melt-quenched amorphous Ta0.59La0.34Al0.07O1.02N0.71 / ML-r2SCAN+rVV10 (remark: a learned potential made the glass) / elastic modulus: 106 GPa
amorphous Si30S70 / ML-r2SCAN+rVV10 (remark: a learned potential made the glass) / energy of formation: -0.58 eV per atom
orthorhombic FrK2Dy2ScCuF14 (Imma) / ML-DD-RSH-CAM with spin-orbit coupling (remark: 4f levels left out) / estimated band-gap energy: 8.89 eV
orthorhombic HfNbZn (Amm2) / ML-r2SCAN meta-GGA / unscreened plasma frequency: 3.11 eV